Values estimated by a neural network for possibly hypothetical materials

- ZrIr2 on CdSe(000-1): ML-DFT-r2SCAN interface energy 0.52 J/m²
- Pd in Fm-3m, dilute Co dopant: ML-DFT-r2SCAN heat of solution from its element -0.13 eV
- Te81S14Ga5 glass: ML-r2SCAN+D3 (remark: a learned potential made the glass) formation energy 0.04 eV/atom
- WSi2N4 monolayer/Pb (100): ML-r2SCAN+rVV10 unrelaxed work of separation 0.28 J/m²
- CaS2 in P6_3/mmc, neutral missing calcium atom, Ca-rich growth conditions: ML-r2SCAN+rVV10 formation energy 6.62 eV
- amorphous Si93Ti7 oxynitride with 12% N: ML-DFT-HSE06 (remark: a learned potential made the glass) estimated gap with tail states 3.79 eV
- EuCl3O12 in P6_3/m: ML-DFT-r2SCAN electron effective mass 16.1 m_e
- BaBr2·H2O in Pnma: ML-DFT-HSE06 estimated band gap 5.71 eV
- Zr5ZnIn2Co2Sn5 in Cm: ML-DFT-r2SCAN resistivity at 300 K 81 μΩ cm
- Ba2V3WO9 in P-1: ML-r2SCAN+U bulk modulus 140 GPa
- Ni2Y in P6_3/mmc: ML-DFT-r2SCAN plasma frequency 2.81 eV
- Ba2Si5N8 in Pmn2_1, nickel atom occupying a nitrogen lattice site: ML-DFT-HSE06 (remark: further charges may be stable) transition level above valence band (0/-1) 2.36 eV